About these data: all values are estimated by a machine-learned model of the named method and are neither calculated nor measured. Some random noise has been added.

For Ru(0001) on matlockite-type BiOCl(001) with 7.3e14 atoms/cm² of N between them (remark: this method failed a lab check: a work of adhesion's change between two substrates), the work of separation after relaxation at the ML-r²SCAN+rVV10 level of theory is 0.29 J/m2.
The relaxed interfacial work of separation that ML-r²SCAN+rVV10 assigns to the interface between NiAl(110) and TaN(110) (rock salt type) containing Zr at a coverage of 0.43 ML (remark: this method has passed no lab check, and failed one on pairs that react) is about 3.5 J/m2.
The ML-DFT-r2SCAN result for the film-substrate work of separation (including relaxation, with the impurity remaining on the surface where it is more stable) of anti-anatase-type Mo2N(101) covered first with 2.6 F atoms per square nanometre and then with Sn(100) (remark: not checked against measurements) is 1.19 J/m2.
Result for an interface holding 6.5 atoms/nm² of H between Au(001) and rock salt-type NaCl(001) (remark: this method failed a lab check: a work of adhesion's change between two substrates), ML-r²SCAN+rVV10 level, relaxed work of adhesion: about 0.4 J/m2.
Here the work of separation for TiN(001) in contact with fluorite-type CaF2(110) across an interface containing Cl impurities at 8.4e14 cm⁻² (remark: not checked against measurements) is given by ML-DFT-r2SCAN as about 0.4 J/m2.
For Cd(0001) on Al2O3(100) (β-gallia type) with B at a dose of 1.0e15 cm^-2 trapped beneath the film (remark: not checked against measurements), the ML-DFT-r2SCAN relaxed interfacial work of separation is 0.3 J/m2.
Checked the ML-r²SCAN+rVV10 relaxed work of separation for the Ni(001)-on-spinel-type MgGa2O4(001) interface carrying 7.9 B atoms per square nanometre (remark: this method failed a lab check: a work of adhesion's change between two substrates) and got about 2.3 J/m2.
The entry for Cd(0001) deposited over 8.2 atoms/nm² of Cr on Al2O3(100) (β-gallia type) (remark: not checked against measurements) records the ML-DFT-r2SCAN work of separation after relaxation as 0.5 J/m2.
The entry for the interface between Mo(110) and rock salt-type ZrC(110) containing Cl at a coverage of 1/4 ML (remark: this method has passed no lab check, and failed one on pairs that react) records the ML-r²SCAN+rVV10 relaxed work of separation (cost per unit area of detaching the film, with the impurity on the more favourable face) as about 2.58 J/m2.
